Output of a DFT surrogate for real and hypothetical materials

[ML-RPBE] LaRh₃B(110) surface (space group No. 8): RPBE adsorption energy of NH₂ = -0.68 eV